Learned estimates of DFT results for real and hypothetical materials (not simulated directly).

Task: estimate the ML-HSE result for a Si atom occupying a N lattice site (Si<sub>N</sub>) in Li<sub>2</sub>CN<sub>2</sub> (space group I4/mmm) (remark: further charges may be stable).
Answer: transition level ε(-/0) measured down from the CBM 1.86 eV

Q: What does ML-HSE give for an interstitial H atom (H<sub>i</sub>) in α-CuAlCl<sub>4</sub> (remark: further charges may be stable)?
A: The transition level ε(-/0) measured down from the CBM is 2.47 eV.

Task: estimate the ML-r2SCAN with HSE06 band edges result for a Ta atom occupying a Ca lattice site (Ta<sub>Ca</sub>) in fluorite CaF<sub>2</sub> (remark: further charges may be stable).
Answer: transition level ε(-/0) measured down from the CBM 0.89 eV

Q: What does ML-DD-RSH-CAM give for O vacancy in Sr7MgV4Sn2O22 (space group Cmm2) (remark: further charges may be stable)?
A: The transition level ε(-/0) measured down from the CBM is 0.84 eV.

Task: estimate the ML-r2SCAN with HSE06 band edges result for a Sb atom occupying an O lattice site (Sb<sub>O</sub>) in Sr<sub>2</sub>Al<sub>2</sub>O<sub>5</sub> (space group Ima2) (remark: further charges may be stable).
Answer: transition level ε(-/0) measured down from the CBM 1.68 eV

Q: What does ML-r2SCAN+rVV10 with HSE06 band edges give for a Te atom occupying a Br lattice site (Te<sub>Br</sub>) in CsNiCl3-type CsCdBr<sub>3</sub> (remark: further charges may be stable)?
A: The transition level ε(-/0) measured down from the CBM is 2.27 eV.

Task: estimate the ML-r2SCAN+rVV10 with HSE06 band edges result for a C atom occupying a Te lattice site (C<sub>Te</sub>) in ZnAlSbTe (space group R3m) (remark: further charges may be stable).
Answer: transition level ε(-/0) measured down from the CBM 1.99 eV

Q: What does ML-HSE give for Al vacancy in AgAlTeS (space group I212121) (remark: further charges may be stable)?
A: The transition level ε(-/0) measured down from the CBM is 1.38 eV.